ML-r²SCAN+U gives CoAlAu2O6 in Cmmm, #65 (at 300 kelvin) a coherence contribution to lattice thermal conductivity in percent of 1.7.
ML-r²SCAN+rVV10 predicts that CaErBr5 in C2/c, #15 (at 300 kelvin) has a coherence contribution to lattice thermal conductivity in percent of 25.1.
ML-r²SCAN+rVV10 gives Sr2BaTe2 in C2, #5 (at 300 kelvin) a coherence contribution to lattice thermal conductivity in percent of 4.6.
ML-r²SCAN+U predicts that CoPdHf2O6 in Cmmm, #65 (at 300 kelvin) has a coherence contribution to lattice thermal conductivity in percent of 5.1.
ML-r2SCAN predicts that Ho4Si2O7S3 in I41/amd (at 300 K) has a coherence contribution to lattice thermal conductivity in percent of 32.1.
ML-r2SCAN gives CsSmO2 in R-3m, #166 (at 300 kelvin) a coherence contribution to lattice thermal conductivity in percent of 2.3.
ML-r²SCAN+rVV10 predicts that BaZnMgTe3 in Cmcm, #63 (at 300 kelvin) has a coherence contribution to lattice thermal conductivity in percent of 15.6.
ML-r2SCAN predicts that SrMgSn2O6 in C2/c, #15 (at 300 kelvin) has a coherence contribution to lattice thermal conductivity in percent of 9.4.
ML-r2SCAN gives MnScAlO4 in Imma, #74 (at 300 kelvin) a coherence contribution to lattice thermal conductivity in percent of 3.6.
ML-r2SCAN gives Y3NO3 in Pnma, #62 (at 300 kelvin) a coherence contribution to lattice thermal conductivity in percent of 6.9.
ML-r²SCAN+U gives Tl2Nb6VAt18 in R-3, #148 (at 300 kelvin) a coherence contribution to lattice thermal conductivity in percent of 21.7.
ML-r²SCAN+U predicts that Ba3Fe2(SeO3)6 in R-3c (at 300 K) has a coherence contribution to lattice thermal conductivity in percent of 16.3.